Estimated by a model fitted to DFT

## baddeleyite-type HfO2, Lu_Hf-Co_i pair
ML-HSE06 results
stabilization energy of the pair in Lu_Hf(-1) + Co_i(-1) → Lu_Hf–Co_i(-2): 0.02 eV